Cd₂GeSe₄ (I-4, no. 82) | ML-r2SCAN+rVV10 shifted to the HSE06 gap | long-wavelength refractive index: 2.6
ZrAcN2Br (P21/m) | ML-r2SCAN+rVV10 shifted to the HSE06 gap | long-wavelength refractive index: 2.3
C₁₀H₉NaF₃N₃O₃S (P-1, no. 2) | ML-r2SCAN+rVV10 shifted to the HSE06 gap | long-wavelength refractive index: 1.7
strontium metaphosphate (Cmc2₁, no. 36) | ML-r2SCAN+rVV10 shifted to the HSE06 gap | long-wavelength refractive index: 1.58
KCrGeTe₃ (P2₁/m, no. 11) | ML-r2SCAN+rVV10 shifted to the HSE06 gap | long-wavelength refractive index: 3.4
Bi₇ScGe₆O₂₄ (P1, no. 1) | ML-r2SCAN shifted to the HSE06 gap + spin-orbit coupling | long-wavelength refractive index: 2.1
K₄BaPu₃O₁₂ (Im-3m, no. 229) | ML-r2SCAN shifted to the HSE06 gap | long-wavelength refractive index: 2.2
V₃Cu₂AgN₃O₁₅ (P-1, no. 2) | ML-r2SCAN+U shifted to the HSE06 gap | long-wavelength refractive index: 2.1
YAgHfS4 (Imma) | ML-r2SCAN shifted to the HSE06 gap | long-wavelength refractive index: 2.6
Pb₂MgTeO₆ (P-1, no. 2) | ML-r2SCAN+rVV10 shifted to the HSE06 gap | long-wavelength refractive index: 2.2
Rb₃GeBr₆ (R-3, no. 148) | ML-r2SCAN+rVV10 shifted to the HSE06 gap | long-wavelength refractive index: 1.9
NiIn(PO4)2 (Pmn21) | ML-r2SCAN+U shifted to the HSE06 gap | long-wavelength refractive index: 2.0
(NH₄)₂PdF₆ (P-1, no. 2) | ML-r2SCAN+rVV10 shifted to the HSE06 gap | long-wavelength refractive index: 1.7
LuCo₃AlO₈ (C2/m, no. 12) | ML-r2SCAN+U shifted to the HSE06 gap | long-wavelength refractive index: 2.3
BaSr₂WN₄ (Pnnm, no. 58) | ML-r2SCAN shifted to the HSE06 gap | long-wavelength refractive index: 2.3
Ba₄MgNb₁₀O₃₀ (Imm2, no. 44) | ML-r2SCAN shifted to the HSE06 gap | long-wavelength refractive index: 2.2
zinc hexafluoroarsenate (P-1, no. 2) | ML-r2SCAN+rVV10 shifted to the HSE06 gap | long-wavelength refractive index: 1.48
Ag₃TaS₄ (Pmn2₁, no. 31) | ML-r2SCAN shifted to the HSE06 gap | long-wavelength refractive index: 2.6
SrFe3(AsO4)3 (Imma) | ML-r2SCAN+U shifted to the HSE06 gap | long-wavelength refractive index: 1.9
RbGdP₄O₁₂ (Fddd, no. 70) | ML-r2SCAN shifted to the HSE06 gap | long-wavelength refractive index: 1.56
Ba₅Cr₃O₁₂F (P2₁, no. 4) | ML-r2SCAN+U shifted to the HSE06 gap | long-wavelength refractive index: 1.9
Ca3In2Cl8 (Pc) | ML-r2SCAN+rVV10 shifted to the HSE06 gap | long-wavelength refractive index: 1.8
Sc₂FeO₃ (F-43m, no. 216) | ML-r2SCAN shifted to the HSE06 gap | long-wavelength refractive index: 2.6
La₂CsGaTe₄ (P2₁/m, no. 11) | ML-r2SCAN+rVV10 shifted to the HSE06 gap | long-wavelength refractive index: 2.8
Sr3Cd2Ge4Se10 (Pca21) | ML-r2SCAN+rVV10 shifted to the HSE06 gap | long-wavelength refractive index: 2.8
RbSeCN (P2₁, no. 4) | ML-r2SCAN+rVV10 shifted to the HSE06 gap | long-wavelength refractive index: 1.8
BaLaCuH₄O (Ama2, no. 40) | ML-r2SCAN shifted to the HSE06 gap + spin-orbit coupling | long-wavelength refractive index: 2.3
La4PdOSe6 (Pmn21) | ML-r2SCAN shifted to the HSE06 gap | long-wavelength refractive index: 2.9
BaCaSi (F-43m, no. 216) | ML-r2SCAN shifted to the HSE06 gap | long-wavelength refractive index: 3.3
Cd8Ag4As3PO16 (C2) | ML-r2SCAN shifted to the HSE06 gap | long-wavelength refractive index: 2.1
RbMnTl3Hg3Br12 (C2/m) | ML-r2SCAN+rVV10 shifted to the HSE06 gap | long-wavelength refractive index: 2.1
CaReH₉ (P6₃/mmc, no. 194) | ML-r2SCAN shifted to the HSE06 gap | long-wavelength refractive index: 2.0